Calculated results with some random noise added

Within approximate HSE06, a vacancy of In next to a vacancy of O in crystalline InGaZnO4, with Ga and Zn ordered in rows (remark: the host may rearrange around v_In–v_O(+2); a lower state of v_In–v_O(+2) may be missing) is found to have a transition level above valence band (+2/0) of 0.83 eV.
Within approximate HSE06, the As_Si-V_C complex in 4H-SiC [P63mc] (remark: at or just beyond a band edge in HSE06) is found to have a ε(-1/-2) − E_V of 3.88 eV.
O on F's site next to interstitial F in fluorite CaF2 was studied in approximate HSE06, where its transition level above valence band (0/-1) equals 3.98 eV.
Within approximate HSE06, the C-on-N substitution and one C atom in place of a host N atom on neighbouring sites in cubic BN is found to have a thermodynamic 0/-1 level above the valence band of 1.53 eV.
Within approximate HSE06, substitutional Ge on the Si site and B occupying one Si site side by side in beta-Si3N4 is found to have a thermodynamic charge transition level (0/-1) from the valence band of 0.95 eV.
The O_N substitutional defect directly beside B substituting for Si in orthorhombic Si2N2O was studied in approximate HSE06, where its ε(0/-2) referenced to the valence band edge equals 5.54 eV.
Within approximate HSE06, the C_Al-Ti_Al pair in alpha-Al2O3 (remark: C_Al–Ti_Al(-1) has rearranged away from the named sites; C_Al–Ti_Al(-3) has rearranged away from the named sites) is found to have a ε(-1/-3) − E_V of 5.98 eV.
A nearest-neighbor pair of Mn substituting for Ga and substitutional In on the Ga sublattice in α-GaN was studied in approximate HSE06, where its ε(0/-1) referenced to the valence band edge equals 1.58 eV.
Within approximate HSE06, the Ga_Ge substitutional defect adjacent to a vacancy left by a missing Ge atom in germanium is found to have a -1/-2 level, VBM-referenced of 0.02 eV.